Rough figures, taken from calculations and perturbed at random

Task: estimate the approximate HSE result for P on Si's site next to interstitial C in diamond cubic Si (space group Fd-3m).
Answer: (−1/0) level's depth below the conduction band minimum 0.26 eV

Q: What does approximate HSE give for a nearest-neighbor V_Si–P_Si pair in β-silicon nitride (remark: the host may rearrange around P_Si–v_Si(+1); the host may rearrange around P_Si–v_Si(0); P_Si–v_Si can rearrange into a lower defect)?
A: The (0/+1) level's depth below the conduction band minimum is 4.94 eV.

Task: estimate the approximate HSE result for a nearest-neighbor V_In–N_O pair in InGaZnO₄ (IGZO) (space group P2/m, #10) (alloy with ordered site occupancy) (remark: N_O–v_In(+2) may not be converged).
Answer: (+1/+2) level's depth below the conduction band minimum 0.87 eV

Task: estimate the approximate HSE result for a nearest-neighbor Oᵢ–Hᵢ pair in cubic yttrium oxide.
Answer: (+1/+2) level's depth below the conduction band minimum 5.93 eV

Q: What does approximate HSE give for a nearest-neighbor Gaᵢ–Fe_Ga pair in GaN (gallium nitride) (remark: Fe_Ga–Ga_i(+3) has rearranged away from the named sites; Fe_Ga–Ga_i(+2) has rearranged away from the named sites)?
A: The (+2/+3) level's depth below the conduction band minimum is 3.09 eV.

Q: What does approximate HSE give for a nearest-neighbor V_N–Sc_Al pair in AlN (aluminum nitride)?
A: The (0/+1) level's depth below the conduction band minimum is 1.77 eV.

Task: estimate the approximate HSE result for a nearest-neighbor Mg_Zr–Ga_Zr pair in monoclinic zirconia (remark: the host may rearrange around Ga_Zr–Mg_Zr(-1)).
Answer: (−3/−1) level's depth below the conduction band minimum 3.56 eV

Task: estimate the approximate HSE result for a nearest-neighbor Hᵢ–V_O pair in ferroelectric orthorhombic hafnium oxide (remark: the atom fills the vacancy).
Answer: (+1/+3) level's depth below the conduction band minimum 3.42 eV